Estimated by a model fitted to DFT

P63/mmc BN(0001) on P-3m1 SnSe2(0001)
functional: surrogate r2SCAN+rVV10
W_sep: 0.29 J/m2

tetragonal PbTiO3(100) deposited on InGaP2(100) [zincblende (110)]
functional: surrogate r2SCAN+rVV10
W_sep: 0.78 J/m2

LaPt2(100) deposited on ZrH2(101)
functional: surrogate r2SCAN+rVV10
W_sep: 2.16 J/m2

AuSn4(010) deposited on MnPt(101)
functional: surrogate r2SCAN+rVV10
W_sep: 1.94 J/m2

Cmcm VB(010) on Fd-3m Ge(100)
functional: surrogate r2SCAN+rVV10
remark: this method failed a lab check: work of separation
W_sep: 3.26 J/m2

ScPd3(100) deposited on BaCl2(001)
functional: surrogate r2SCAN+rVV10
remark: this method failed a lab check: work of separation
W_sep: 0.86 J/m2

Ti3Ge(110) deposited on ZrSiO4(110)
functional: surrogate r2SCAN+rVV10
remark: this method failed a lab check: work of separation
W_sep: 1.42 J/m2

Fe3Si(110) deposited on YGe3(010)
functional: surrogate r2SCAN+rVV10
W_sep: 3.2 J/m2

I4/mcm Hf2Si(101) on P63/mmc ZrNi3(10-10)
functional: surrogate r2SCAN+rVV10
W_sep: 4.13 J/m2

HgIn(11-20) deposited on SrS2(001)
functional: surrogate r2SCAN+rVV10
remark: this method failed a lab check: work of separation
W_sep: 0.89 J/m2

Cmcm HfGe2(021) on P21/c Ca3WO6(010)
functional: surrogate r2SCAN+rVV10
remark: this method failed a lab check: work of separation
W_sep: 1.03 J/m2

Ba3SnO(110) deposited on hexagonal MoTe2(0001)
functional: surrogate r2SCAN+rVV10
remark: this method failed a lab check: work of separation
W_sep: 0.56 J/m2

Pd(001) on IrO2(100) (rutile structure)
functional: surrogate r2SCAN+rVV10
remark: this method has passed no lab check, and failed one on pairs that react
W_sep: 2.49 J/m2

BaZrN2(001) deposited on AgLaOS(102)
functional: surrogate r2SCAN+rVV10
W_sep: 1.04 J/m2

Ru5Si3(100) deposited on CaAg(010)
functional: surrogate r2SCAN+rVV10
W_sep: 2.83 J/m2

Be(0001) deposited on TiTe2(0001)
functional: surrogate r2SCAN+rVV10
W_sep: 0.43 J/m2

Mo5Si3(110) deposited on Al(111)
functional: surrogate r2SCAN+rVV10
W_sep: 3.48 J/m2

P63/mcm Sc5Si3(0001) on P-3m1 Ag2BaS2(0001)
functional: surrogate r2SCAN+rVV10
remark: this method failed a lab check: work of separation
W_sep: 2.71 J/m2

Pt3Si(10-1) deposited on PrMg(110)
functional: surrogate r2SCAN+rVV10
W_sep: 3.56 J/m2

Ag(100) deposited on Tl(0001)
functional: surrogate r2SCAN+rVV10
W_sep: 1.51 J/m2

I41md TaP(001) on Cmc21 MoP2(111)
functional: surrogate r2SCAN+rVV10
W_sep: 4.38 J/m2

Pm-3n Nb3Au(100) on Pm-3n Nb3Te(100)
functional: surrogate r2SCAN+rVV10
W_sep: 4.69 J/m2

GaP(110) deposited on CoAsS(010)
functional: surrogate r2SCAN+rVV10
W_sep: 0.82 J/m2

NbSi2(10-10) deposited on TaN(10-10) (P-6m2)
functional: surrogate r2SCAN+rVV10
W_sep: 2.25 J/m2

Pmmn CuTe(001) on I4/m Nb5Se4(100)
functional: surrogate r2SCAN+rVV10
W_sep: 0.18 J/m2

CsCl(100) deposited on ZnSe(110)
functional: surrogate r2SCAN+rVV10
W_sep: 0.51 J/m2

Pm-3m TbZn(100) on P63/mmc AlTi4N3(0001)
functional: surrogate r2SCAN+rVV10
W_sep: 3.65 J/m2

Sm2O2Te(101) deposited on Bi2O2Se(101)
functional: surrogate r2SCAN+rVV10
W_sep: 1.5 J/m2

AgLaOS(102) deposited on LaOF(001)
functional: surrogate r2SCAN+rVV10
W_sep: 1.14 J/m2

GaO2H(100) deposited on SrMg2N2(10-11)
functional: surrogate r2SCAN+rVV10
W_sep: 1.31 J/m2

Al(110) deposited on NiAl(111)
functional: surrogate r2SCAN+rVV10
W_sep: 3.6 J/m2

TaSb2(20-1) deposited on rhombohedral GeTe(11-20)
functional: surrogate r2SCAN+rVV10
remark: this method failed a lab check: work of separation
W_sep: 0.57 J/m2